Surrogate-model predictions for possibly hypothetical materials (not calculations)

[ML-r2SCAN+rVV10] AsAuSr2 (Fm-3m, no. 225): energy separation between the two highest valence bands = 1.143 eV
[ML-DFT (r2SCAN)] Ca3CdO9Sb2Te6Y4 (Cm, no. 8): energy separation between the two highest valence bands = 0.249 eV
[ML-r2SCAN+rVV10] Sn3BiPSe10 (Pnma): energy separation between the two highest valence bands = 0.001 eV
[ML-r2SCAN+rVV10] K2LaNaSb2Se6 (C2/c, no. 15): energy separation between the two highest valence bands = 0.037 eV
[ML-DFT (r2SCAN)] Ca5Ga2As6 (Pbam): energy separation between the two highest valence bands = 0.002 eV
[ML-r2SCAN+rVV10] Br6CaK4 (R-3c, no. 167): energy separation between the two highest valence bands = 0.001 eV
[ML-r2SCAN+rVV10] FeH6K3Li (P2/m, no. 10): energy separation between the two highest valence bands = 0.001 eV
[ML-r2SCAN+rVV10] Ba2S4Sn (P2_1/m, no. 11): energy separation between the two highest valence bands = 0.115 eV
[ML-DFT (r2SCAN)] Ra3CaPb2O6 (P-3m1): energy separation between the two highest valence bands = 0.142 eV
[ML-DFT (r2SCAN)] Be3HgSe4 (P-43m, no. 215): energy separation between the two highest valence bands = 0.000 eV
[ML-DFT (r2SCAN)] Ba2InO5Rh (Cmc2_1, no. 36): energy separation between the two highest valence bands = 0.005 eV
[ML-r2SCAN+rVV10] Mg2Rb2STe2 (C2/m, no. 12): energy separation between the two highest valence bands = 0.100 eV
[ML-r2SCAN+rVV10] I6K5Na (C2/m, no. 12): energy separation between the two highest valence bands = 0.002 eV
[ML-r2SCAN+rVV10] PS6Y3 (Cmc2_1, no. 36): energy separation between the two highest valence bands = 0.156 eV
[ML-r2SCAN+rVV10] FeIn2SSe3 (P4_1, no. 76): energy separation between the two highest valence bands = 0.104 eV
[ML-r2SCAN+rVV10] BrInO3Se (Pbca, no. 61): energy separation between the two highest valence bands = 0.001 eV
[ML-DFT (r2SCAN)] O4SnTe (Pna2_1, no. 33): energy separation between the two highest valence bands = 0.009 eV
[ML-DFT (r2SCAN)] ILiO6Pt (P-31c, no. 163): energy separation between the two highest valence bands = 0.001 eV
[ML-DFT (r2SCAN)] Dy4O24Ru3Sc3Ta3 (P-1, no. 2): energy separation between the two highest valence bands = 0.096 eV
[ML-DFT (r2SCAN)] O11V2W2 (Amm2, no. 38): energy separation between the two highest valence bands = 0.028 eV
[ML-r2SCAN+rVV10] Tl2SiSb2S6 (P-3): energy separation between the two highest valence bands = 0.179 eV
[ML-r2SCAN+rVV10] Au3Ba3F31Se7 (P6_3/m, no. 176): energy separation between the two highest valence bands = 0.001 eV
[ML-DFT (r2SCAN)] Lu2HfGeO7 (P1): energy separation between the two highest valence bands = 0.035 eV
[ML-r2SCAN+rVV10] Ba2HgS5 (Pnma, no. 62): energy separation between the two highest valence bands = 0.001 eV